# Machine-learning estimates (not calculations)

Within ML-r2SCAN, Ba2Si2AsP3 [C2] is found to have an average lattice thermal conductivity κL at 300 K without isotope scattering (Boltzmann transport equation, r2SCAN) of 1.76 W/mK.

Mg3Al8Sb3As11 [F-43m] (at 300 K) was studied in ML-r2SCAN+rVV10, where its lattice thermal conductivity κ_pure of isotopically pure material equals 9.7 W/mK.

SrSnS3 [Cmcm] (at 300 K) was studied in ML-r2SCAN, where its lattice thermal conductivity κ_pure of isotopically pure material equals 3.5 W/mK.

Within ML-r2SCAN, GePt3S4 [P4_2/m] (temperature: 300) is found to have an average lattice thermal conductivity κL at 300 K without isotope scattering (Boltzmann transport equation, r2SCAN) of 20.2 W/mK.

Within ML-r2SCAN, ErTm2SeS2F3 [C2] (at 300 K) is found to have a lattice thermal conductivity κ_pure of isotopically pure material of 2.99 W/mK.

Within ML-r2SCAN+rVV10, Sr4Ca2Mg2ZnAs4P2 [P-1] (at 300 K) is found to have a lattice thermal conductivity κ_pure of isotopically pure material of 2.14 W/mK.

La4Zn2PN3F4 [P1] (at 300 K) was studied in ML-r2SCAN, where its lattice thermal conductivity κ_pure of isotopically pure material equals 2.80 W/mK.

Within ML-r2SCAN+rVV10, Rb2ZnSnSe4 [Fddd] (at 300 K) is found to have a lattice thermal conductivity κ_pure of isotopically pure material of 0.57 W/mK.

Within ML-r2SCAN, Sc2Ta3O9H3 [P63/m] (at 300 K) is found to have a lattice thermal conductivity κ_pure of isotopically pure material of 4.6 W/mK.

Within ML-r2SCAN, AgYTe2 [P63mc] (temperature: 300) is found to have an average lattice thermal conductivity κL at 300 K without isotope scattering (Boltzmann transport equation, r2SCAN) of 1.05 W/mK.

Lu2TiMoWO11 [P-1] (at 300 K) was studied in ML-r2SCAN, where its lattice thermal conductivity κ_pure of isotopically pure material equals 2.49 W/mK.

Within ML-r2SCAN+rVV10, Ba3InAs3 [Pnma] (at 300 K) is found to have a lattice thermal conductivity κ_pure of isotopically pure material of 1.19 W/mK.

MgZn2Cl6 [I-42d] was studied in ML-r2SCAN, where its average lattice thermal conductivity κL at 300 K without isotope scattering (Boltzmann transport equation, r2SCAN) equals 0.72 W/mK.

ZrTa(PO4)3 [R3c] (at 300 K) was studied in ML-r2SCAN, where its lattice thermal conductivity κ_pure of isotopically pure material equals 1.15 W/mK.

Within ML-r2SCAN, Nb2GaBiO8 [P-6] (at 300 K) is found to have a lattice thermal conductivity κ_pure of isotopically pure material of 1.97 W/mK.

Within ML-r2SCAN+U, Sr2RhNiO6 [I4/m] (at 300 K) is found to have a lattice thermal conductivity κ_pure of isotopically pure material of 2.31 W/mK.

Within ML-r2SCAN+rVV10, SrSe2 [I4/mcm] is found to have an average lattice thermal conductivity κL at 300 K without isotope scattering (Boltzmann transport equation, r2SCAN) of 3.3 W/mK.

Within ML-r2SCAN+rVV10, Bi2As12Se6O15 [P63] (temperature: 300) is found to have an average lattice thermal conductivity κL at 300 K without isotope scattering (Boltzmann transport equation, r2SCAN) of 0.64 W/mK.

Within ML-r2SCAN, SrBiO2F [P2_1/m] (at 300 K) is found to have a lattice thermal conductivity κ_pure of isotopically pure material of 2.88 W/mK.

Within ML-r2SCAN, Na2MgSiO4 [Pc] (at 300 K) is found to have a lattice thermal conductivity κ_pure of isotopically pure material of 6.6 W/mK.

Within ML-r2SCAN, NaLa3In2Se8 [I-42d] (temperature: 300) is found to have an average lattice thermal conductivity κL at 300 K without isotope scattering (Boltzmann transport equation, r2SCAN) of 0.58 W/mK.

Within ML-r2SCAN+rVV10, KHoCdTe3 [I2_13] (at 300 K) is found to have a lattice thermal conductivity κ_pure of isotopically pure material of 0.77 W/mK.

RaCo2F6 [P-31m] (at 300 K) was studied in ML-r2SCAN+U, where its lattice thermal conductivity κ_pure of isotopically pure material equals 2.43 W/mK.

Ho2ZnS4 [Pm] was studied in ML-r2SCAN, where its average lattice thermal conductivity κL at 300 K without isotope scattering (Boltzmann transport equation, r2SCAN) equals 3.5 W/mK.